Machine-learning estimates, not calculations

Compound & Space group & Case & Functional & Remark & Location of ε(0/-1) above the valence band edge [eV] \\
\hline
4H-SiC & P63mc & N_i defect immediately neighbouring the Be-on-C substitution & ML-HSE06 & shallow levels aren't counted & 1.85 \\